Machine-learning estimates, not calculations

ML-predicted hybrid DFT (HSE06) predicts that Sc on Zr's site next to a vacancy of O in HfZrO4 (space group Pc) (an ordered alloy) has a binding energy (positive if they attract) (Sc_Zr(-1) + v_O(-2) → Sc_Zr–v_O(-3)) of -0.29 eV.